Estimates, from a fitted model

CaMg$_2$W$_3$O$_{12}$ (calcium magnesium tungsten oxide) / ML-estimated highest zone-centre phonon frequency / 871 cm-1